Machine-learning estimates, not calculations

## NiSi2, In_Si-V_Si pair, fluorite-type
surrogate r2SCAN results
hopping barrier for long-range diffusion: 1.92 eV

## GaAs (F-43m), mobile interstitial S [+1], zinc-blende
ML-predicted r2SCAN results
migration enthalpy: 0.93 eV

## polar orthorhombic HfO2, Ni atom at an interstitial site beside a W atom occupying a Hf site
ML-predicted HSE06 results
energy released by the reaction W_Hf(0) + Ni_i(0) → W_Hf–Ni_i(0): 0.62 eV

## tetragonal SrTiO3, Sc_Sr substitution beside Be on the Sr site
ML-HSE06 results
remark: shallow levels aren't counted
ε(+3/+2) − E_V: 0.38 eV